# ML estimates for known or invented materials (not first-principles results)

At the ML-r2SCAN meta-GGA level, RbMn(NO2)3 (space group R3, No. 146) (remark: without LO-TO splitting) shows a highest phonon wavenumber at q = 0 (without LO–TO splitting) of 1438 cm-1.
According to ML-HSE06 hybrid DFT, antisite nitrogen on the calcium sublattice in calcium beryllium nitride (CaBe8N6) (space group C2/m, No. 12) (remark: further charges may be stable) has a (-1/0) defect level above the top of the valence band of 1.54 eV.
According to ML-HSE06, on the structure from r2SCAN, Ba4CrGeS8 (space group Pmc21, No. 26) has an ε∞ (HSE06) of 4.90.
According to ML-optB86b-vdW, Cs6Nb5MoOF35 (space group P1) has a predicted VBM–CBM gap of 3.38 eV.
According to ML-r2SCAN+rVV10, K2Ba3Na4Zn2As14 (space group Fm-3m, No. 225) has a predicted VBM–CBM gap of 0.74 eV.
At the ML-r2SCAN meta-GGA level, the (111) surface of mercury cadmium telluride (Hg3CdTe4) (space group I-42m, No. 121) shows an ionization potential of 5.23 eV.
According to ML-r2SCAN meta-GGA, Co2Si on α-Ga2O3(0001) has a γ_int of 1.40 J/m².
At the ML model of a dielectric-dependent hybrid with spin–orbit coupling level, β-Al1.5In0.5O3/β-Al1.25In0.25Ga0.5O3 on β-Ga2O3(001) (remark: this method failed a lab check) shows a conduction-band offset (β-Al1.25In0.25Ga0.5O3 minus β-Al1.5In0.5O3) of -0.15 eV.
According to ML-r2SCAN meta-GGA, scandium tantalum carbide (Sc6Ta2C7) (space group Fm-3m, No. 225) has a K0 of 182 GPa.
According to ML-HSE06 hybrid DFT, C10H10F2S2 (space group P-1, No. 2) has a predicted VBM–CBM gap of 4.00 eV.
At the ML-r2SCAN+rVV10 level, ZnGeO3(11-23) (space group R3c, No. 161) shows a surface energy per unit area of 1.64 J/m².
According to ML-r2SCAN meta-GGA, BaW4N5 (space group P4/mmm) has a resistivity ρ at 300 K of 35.5 μΩ·cm.
According to ML-r2SCAN meta-GGA, the Na-Pt-Hg compound NaPt3Hg5 (space group P6/mmm, No. 191) has a K0 of 79 GPa.
At the ML-r2SCAN meta-GGA level, Zr4ON3 (space group Cmmm) shows a plasma energy ħω_p of 5.97 eV.
At the ML-G0W0 with spin-orbit coupling level, Ca2GeSe4 (space group Ama2, No. 40) shows a predicted VBM–CBM gap of 3.20 eV.
At the ML-r2SCAN meta-GGA level, NaAu2F8 (space group P21/c) shows an enthalpy of formation of -1.49 eV per atom.
According to ML-r2SCAN meta-GGA, the Ca-Pd-Ag compound Ca5Pd4Ag (space group P4/mmm, No. 123) has a plasma energy ħω_p of 4.52 eV.
At the ML-r2SCAN+rVV10 level, potassium cadmium zirconium selenide (K2CdZrSe4) (space group P2/m, No. 10) shows an electron effective mass of 0.55 m_0.
At the ML-RPBE level, the (010) surface of erbium manganese gallium germanide (Er3Mn2GaGe2) (space group Cmcm, No. 63) shows an energy of hydrogen adsorption with the revised Perdew–Burke–Ernzerhof (RPBE) functional of -0.35 eV.
At the ML-r2SCAN+rVV10, without spin-orbit coupling, over all directions level, cadmium beryllium sulfide (CdBeS2) (space group Pna21, No. 33) shows an electron effective mass of 0.277 m_0.
According to ML-r2SCAN+rVV10, amorphous Ge26Si15Sb21Te38 (remark: a learned potential made the glass) has a Young's modulus of elasticity of 30.7 GPa.
According to ML-r2SCAN meta-GGA, B3TaCu4 (space group I4/mmm, No. 139) has a plasma energy ħω_p of 4.46 eV.
At the ML-r2SCAN meta-GGA level, amorphous Zr63Co37 (remark: a learned potential made the glass) shows a formation energy per atom (E_form) of -0.06 eV per atom.
At the ML-r2SCAN meta-GGA level, the Mg-Rh-Pt-Ga compound Mg4RhPtGa2 (space group P-6m2, No. 187) shows an enthalpy of formation of -0.59 eV per atom.